Machine-learning estimates, not calculations

θ-Al2O3 (C2/m), Si replacing O adjacent to Se replacing O (SiO–SeO) by ML-hybrid DFT (HSE06) (remark: shallow levels aren't counted) -> charge-state transition level (-2/-1) referenced to the VBM 5.08 eV
diamond cubic Si (Fd-3m), interstitial C next to interstitial Co by estimated hybrid DFT (HSE06) (remark: shallow levels aren't counted) -> charge-state transition level (-1/0) referenced to the VBM 0.87 eV
3C-SiC, vacancy on the C sublattice adjacent to Cr replacing C (VC–CrC) by surrogate hybrid DFT (HSE06) (remark: shallow levels aren't counted) -> charge-state transition level (+2/+3) referenced to the VBM 0.55 eV
antiferrodistortive TiSrO3, Mg replacing Ti adjacent to C replacing O (MgTi–CO) by ML-predicted hybrid DFT (HSE06) (remark: shallow levels aren't counted) -> charge-state transition level (-4/-3) referenced to the VBM 3.02 eV
alpha-GaN, N interstitial adjacent to interstitial Li (N_i–Li_i) by ML-hybrid DFT (HSE06) (remark: shallow levels aren't counted) -> charge-state transition level (+1/+2) referenced to the VBM 1.11 eV
cubic BN, interstitial O adjacent to Be replacing B (O_i–Be_B) by surrogate hybrid DFT (HSE06) (remark: shallow levels aren't counted) -> charge-state transition level (-1/0) referenced to the VBM 0.43 eV
zinc-blende InP (F-43m), vacancy of In next to interstitial Li by ML-estimated hybrid DFT (HSE06) (remark: shallow levels aren't counted) -> charge-state transition level (0/+1) referenced to the VBM 0.18 eV
diamond (C), interstitial F adjacent to a substitutional Se impurity (F_i–Se_C) by ML-hybrid DFT (HSE06) (remark: shallow levels aren't counted) -> charge-state transition level (-1/0) referenced to the VBM 4.43 eV
monoclinic HfO2, interstitial H adjacent to Sn replacing Hf (H_i–Sn_Hf) by ML-estimated hybrid DFT (HSE06) (remark: shallow levels aren't counted) -> charge-state transition level (-1/+1) referenced to the VBM 3.9 eV
monoclinic ZrO2 (P21/c), P on Zr's site next to Sc on Zr's site by ML-predicted hybrid DFT (HSE06) (remark: shallow levels aren't counted) -> charge-state transition level (-2/0) referenced to the VBM 4.28 eV
β-Ga2O3, Zr replacing Ga adjacent to K replacing Ga (ZrGa–KGa) by surrogate hybrid DFT (HSE06) (remark: shallow levels aren't counted) -> charge-state transition level (-1/0) referenced to the VBM 1.21 eV
B1 MgO, Hf replacing Mg adjacent to Al replacing Mg (HfMg–AlMg) by estimated hybrid DFT (HSE06) (remark: shallow levels aren't counted) -> charge-state transition level (0/+1) referenced to the VBM 6.36 eV
beta-Si3N4, vacancy on the Si sublattice adjacent to B replacing Si (VSi–BSi) by ML-estimated hybrid DFT (HSE06) (remark: shallow levels aren't counted) -> charge-state transition level (-1/0) referenced to the VBM 1.34 eV
rutile GeO2 (P42/mnm), vacancy on the Ge sublattice adjacent to Ni replacing Ge (VGe–NiGe) by ML-predicted hybrid DFT (HSE06) (remark: shallow levels aren't counted) -> charge-state transition level (0/+1) referenced to the VBM 0.27 eV
monoclinic ordered Hf0.5Zr0.5O2 (Pc), O interstitial adjacent to La replacing Zr (O_i–La_Zr), chemically ordered alloy by ML-estimated hybrid DFT (HSE06) (remark: shallow levels aren't counted) -> charge-state transition level (-1/+1) referenced to the VBM 1.19 eV
wurtzite AlN (P63mc), Na on Al's site next to Zn on Al's site by surrogate hybrid DFT (HSE06) (remark: shallow levels aren't counted) -> charge-state transition level (-2/-1) referenced to the VBM 1.7 eV